Within ML-r2SCAN+rVV10, tetragonal Cl4CsI (space group I4/mcm) is found to have a predicted band gap including spin-orbit coupling of 2.56 eV.
Within ML-r2SCAN, La12Co5Bi (space group Immm) is found to have an E_coh with spin-orbit coupling of 4.08 eV per atom.
orthorhombic Au2BiCs4Ir (space group Amm2) was studied in ML-r2SCAN+rVV10 shifted to the HSE06 gap, where its static electronic birefringence equals 0.64.
monoclinic ordered CuGaTe1.5Se0.5 (space group C2) was studied in ML-r2SCAN+rVV10 and r2SCAN, where its square of the largest thickness-shear coupling factor k equals 0.1 %.